These calculated values have been blurred a little, so none is exact

With approximate HSE, we obtain for Hf on Zr's site next to Si on Zr's site in monoclinic ZrO2 (space group P21/c) a binding energy of the complex for neutral pair from neutral constituents (energy cost of separating the pair) of 0.3 eV.
With approximate HSE, we obtain for the C_{O}-Sr_{Hf} associate in monoclinic HfO2 a binding energy of the complex for (C_{O}–Sr_{Hf})⁻³ from C_{O}⁻¹ + Sr_{Hf}⁻² (energy cost of separating the pair) of -0.68 eV.
Calculations on interstitial O next to interstitial O in α-Al2O3 (space group R-3c) with approximate HSE yield a binding energy of the complex for (O_{i}–O_{i})⁰ from O_{i}⁰ + O_{i}⁰ (energy cost of separating the pair) of 0.06 eV.
Calculations on the S_{N}-N_{i} associate in wurtzite GaN (space group P63mc) with approximate HSE yield a binding energy of the complex for neutral pair from neutral constituents (energy cost of separating the pair) of 0.58 eV.
With approximate HSE, we obtain for the F_{C}-Ga_{Si} associate in 4H-SiC a binding energy of the complex for (F_{C}–Ga_{Si})⁺² from F_{C}⁺³ + Ga_{Si}⁻¹ (energy cost of separating the pair) of 2.29 eV.